Surrogate-model predictions

With estimated HSE06, we obtain for Mo on the Al site paired with a K_i interstitial in theta-Al2O3 (remark: shallow levels aren't counted) an energy of the +2/+1 transition above the valence band top of 3.13 eV.

Calculations on the interstitial Ru atom in the +4 charge state in zinc-blende ZnSe with surrogate r2SCAN yield a hopping barrier for long-range diffusion of 1.44 eV.

With ML-estimated r2SCAN, we obtain for I interstitial with charge +3 in HfSiO4 (zircon-type) a migration enthalpy of 1.34 eV.

Calculations on the C_O-Ni_Sr pair in tetragonal SrTiO3 with surrogate HSE06 yield a defect-pair binding energy for C_O(-1) + Ni_Sr(-1) → C_O–Ni_Sr(-2) of 0.89 eV.

With ML-HSE06, we obtain for a complex of a Bi atom occupying a C site and In on the Si site in 4H-SiC a binding energy (positive if they attract) (Bi_C(+1) + In_Si(0) → Bi_C–In_Si(+1)) of 1.04 eV.

Calculations on In on Zn's site next to Ti on Zn's site in zincite (ZnO) with ML-predicted HSE06 (remark: shallow levels aren't counted) yield a +2/+1 ionization level above the VBM of 2.33 eV.

With ML-HSE06, we obtain for Au in interstitial configuration in charge state +1 in orthorhombic YF3 a migration barrier of 1.16 eV.

Calculations on Sr in interstitial configuration, q = +2 in BN (zinc-blende) with estimated HSE06 yield a migration enthalpy of 2.07 eV.